Estimated by a model fitted to DFT

4H-SiC, P_Si substitutional defect as a nearest neighbour of the Cu_i defect by ML-estimated HSE06 → binding energy with the Fermi level at the valence band's top -0.42 eV
Hf0.5Zr0.5O2 in hafnia's polar orthorhombic form, with Hf and Zr in alternate (001) planes, Ti occupying one Hf site immediately neighbouring a single Na atom replacing Hf by ML-HSE06 → binding energy of the pair in charge state -3 0.36 eV